In0.375Al0.25Ga0.375N/ZnO heterojunction, coherently strained to (10−10)-oriented Al0.1875Ga0.8125N / ML-HSE06 + SOC (remark: this method failed a lab check) / CBO (ZnO − In0.375Al0.25Ga0.375N): 0.25 eV
In0.4375Ga0.5625As0.0625P0.9375/In0.125Al0.375Ga0.5As0.625Sb0.375 heterojunction, coherently strained to (001)-oriented Zn0.625Cd0.375Se / ML-HSE06 + SOC (remark: this method failed a lab check) / CBO (In0.125Al0.375Ga0.5As0.625Sb0.375 − In0.4375Ga0.5625As0.0625P0.9375): 0.24 eV
GaSb0.625P0.375/In0.3125Ga0.6875As0.6875Sb0.3125 on GaAs(001) / ML-HSE06 + SOC (remark: this method failed a lab check) / CBO (In0.3125Ga0.6875As0.6875Sb0.3125 − GaSb0.625P0.375): -0.44 eV
GaN0.5625P0.4375/GaSb on In0.375Al0.625As(001) / ML-HSE06 + SOC (remark: this method failed a lab check) / CBO (GaSb − GaN0.5625P0.4375): 0.35 eV
Ge0.90625Si0.09375/Ge0.59375Si0.40625 heterojunction, coherently strained to (110)-oriented GaAs / ML-HSE06 + SOC (remark: this method failed a lab check) / CBO (Si0.40625Ge0.59375 − Si0.09375Ge0.90625): -0.08 eV
Al0.125Ge0.875/Si0.9375Ge0.03125Sn0.03125 heterojunction, coherently strained to (001)-oriented Si0.25Ge0.75 / ML-HSE06 + SOC (remark: this method failed a lab check) / CBO (Si0.9375Ge0.03125Sn0.03125 − Ge0.875Al0.125): -0.75 eV
AlAs/AlSb heterojunction, coherently strained to (001)-oriented InAs / ML-HSE06 + SOC (remark: this method failed a lab check) / CBO (AlSb − AlAs): 0.63 eV
In0.5Ga0.5As0.9375P0.0625/In0.6875Al0.1875Ga0.125As0.75Sb0.25 on InP(001) / ML-HSE06 + SOC (remark: this method failed a lab check) / CBO (In0.6875Al0.1875Ga0.125As0.75Sb0.25 − In0.5Ga0.5As0.9375P0.0625): 0.15 eV
In0.375Al0.5Ga0.125N/Ga0.3125Al0.6875N heterojunction, coherently strained to (0001)-oriented GaN / ML-HSE06 + SOC (remark: this method failed a lab check) / CBO (Al0.6875Ga0.3125N − In0.375Al0.5Ga0.125N): 1.35 eV
Ga0.75Al0.25N/In0.0625Al0.0625Ga0.875N heterojunction, coherently strained to (0001)-oriented AlN / ML-HSE06 + SOC (remark: this method failed a lab check) / CBO (In0.0625Al0.0625Ga0.875N − Al0.25Ga0.75N): -0.43 eV
GaAs0.125P0.875/Al0.1875Ga0.8125As0.375P0.625 on GaAs(001) / ML-HSE06 + SOC (remark: this method failed a lab check) / CBO (Al0.1875Ga0.8125As0.375P0.625 − GaAs0.125P0.875): 0.09 eV
Ga0.875Al0.125P/In0.5Al0.5As0.5P0.5 heterojunction, coherently strained to (001)-oriented GaAs / ML-HSE06 + SOC (remark: this method failed a lab check) / CBO (In0.5Al0.5As0.5P0.5 − Al0.125Ga0.875P): 0.22 eV
Ga0.875In0.125As/ZnTe0.25Se0.75 heterojunction, coherently strained to (001)-oriented GaAs / ML-HSE06 + SOC (remark: this method failed a lab check) / CBO (ZnSe0.75Te0.25 − In0.125Ga0.875As): 0.34 eV
In0.875Al0.125As0.625P0.375/Zn0.375Mg0.625Se0.875Te0.125 heterojunction, coherently strained to (001)-oriented InP / ML-HSE06 + SOC (remark: this method failed a lab check) / CBO (Zn0.375Mg0.625Se0.875Te0.125 − In0.875Al0.125As0.625P0.375): 0.69 eV
In0.5Al0.125Ga0.375As0.6875P0.3125/Ga0.75In0.25As heterojunction, coherently strained to (110)-oriented InAs / ML-HSE06 + SOC (remark: this method failed a lab check) / CBO (In0.25Ga0.75As − In0.5Al0.125Ga0.375As0.6875P0.3125): -0.24 eV
CdS/Al0.5Ga0.5As0.5Sb0.5 heterojunction, coherently strained to (001)-oriented InP / ML-HSE06 + SOC (remark: this method failed a lab check) / CBO (Al0.5Ga0.5As0.5Sb0.5 − CdS): 1.01 eV
MgTe0.0625S0.9375/Ge heterojunction, coherently strained to (001)-oriented AlAs / ML-HSE06 + SOC (remark: this method failed a lab check) / CBO (Ge − MgS0.9375Te0.0625): -0.44 eV
In0.125Ga0.875As0.8125P0.1875/Ga0.3125Al0.6875As heterojunction, coherently strained to (001)-oriented GaAs / ML-HSE06 + SOC (remark: this method failed a lab check) / CBO (Al0.6875Ga0.3125As − In0.125Ga0.875As0.8125P0.1875): 0.30 eV
In0.3125Ga0.6875As/In0.9375Ga0.0625As0.5625P0.4375 on InP(001) / ML-HSE06 + SOC (remark: this method failed a lab check) / CBO (In0.9375Ga0.0625As0.5625P0.4375 − In0.3125Ga0.6875As): 0.01 eV
ZnO/Al0.75In0.25N heterojunction, coherently strained to (0001)-oriented GaN / ML-HSE06 + SOC (remark: this method failed a lab check) / CBO (In0.25Al0.75N − ZnO): 0.46 eV
In0.8125Ga0.1875As/In0.125Al0.5Ga0.375As0.625P0.375 on In0.8125Al0.1875P(001) / ML-HSE06 + SOC (remark: this method failed a lab check) / CBO (In0.125Al0.5Ga0.375As0.625P0.375 − In0.8125Ga0.1875As): 0.81 eV
In0.375Ga0.625As0.875Sb0.125/In0.625Ga0.375As0.125P0.875 on InAs(001) / ML-HSE06 + SOC (remark: this method failed a lab check) / CBO (In0.625Ga0.375As0.125P0.875 − In0.375Ga0.625As0.875Sb0.125): 0.35 eV
In0.0625Al0.9375N/Al0.5625Ga0.4375N on GaN(10−10) / ML-HSE06 + SOC (remark: this method failed a lab check) / CBO (Al0.5625Ga0.4375N − In0.0625Al0.9375N): -0.26 eV
In0.5Al0.5As0.875P0.125/GaP heterojunction, coherently strained to (001)-oriented GaAs / ML-HSE06 + SOC (remark: this method failed a lab check) / CBO (GaP − In0.5Al0.5As0.875P0.125): -0.14 eV
In0.125Al0.75Ga0.125As/GaAs heterojunction, coherently strained to (001)-oriented GaAs0.5625P0.4375 / ML-HSE06 + SOC (remark: this method failed a lab check) / CBO (GaAs − In0.125Al0.75Ga0.125As): 0.07 eV
Ge0.6875Si0.3125/Ge0.25Si0.75 heterojunction, coherently strained to (001)-oriented Si0.5Ge0.5 / ML-HSE06 + SOC (remark: this method failed a lab check) / CBO (Si0.75Ge0.25 − Si0.3125Ge0.6875): -0.36 eV
CdTe/CdTe0.8125S0.1875 heterojunction, coherently strained to (001)-oriented CdTe / ML-HSE06 + SOC (remark: this method failed a lab check) / CBO (CdS0.1875Te0.8125 − CdTe): -0.22 eV
Zn0.1875Cd0.8125S0.625Se0.375/AlAs heterojunction, coherently strained to (110)-oriented GaAs0.5P0.5 / ML-HSE06 + SOC (remark: this method failed a lab check) / CBO (AlAs − Zn0.1875Cd0.8125S0.625Se0.375): 0.58 eV
Al0.6875Ga0.3125As0.5P0.5/In0.1875Al0.8125Sb on InSb(001) / ML-HSE06 + SOC (remark: this method failed a lab check) / CBO (In0.1875Al0.8125Sb − Al0.6875Ga0.3125As0.5P0.5): 1.05 eV
ZnS0.0625Se0.875Te0.0625/Si0.34375Ge0.65625 on Si0.75Ge0.25(110) / ML-HSE06 + SOC (remark: this method failed a lab check) / CBO (Si0.34375Ge0.65625 − ZnS0.0625Se0.875Te0.0625): -0.10 eV
CdS0.625Se0.375/AlSb on InP(001) / ML-HSE06 + SOC (remark: this method failed a lab check) / CBO (AlSb − CdS0.625Se0.375): 1.00 eV
AlP0.625As0.375/Al0.25In0.75P heterojunction, coherently strained to (110)-oriented GaAs / ML-HSE06 + SOC (remark: this method failed a lab check) / CBO (In0.75Al0.25P − AlAs0.375P0.625): 0.21 eV